Machine-learning estimates, not calculations

Vacancy-assisted diffusion of substitutional manganese on scandium sites in bixbyite Sc2O3 in Ia-3, cubic (q=-1) was studied in surrogate r²SCAN, where its migration barrier equals 2.77 eV.